# Predictions of a model fitted to DFT for possibly hypothetical materials (not first-principles results)

At the ML-r2SCAN+U level, triclinic CaAlV(P2O7)2 (P1) shows an elastic constant (C11) of 135 GPa.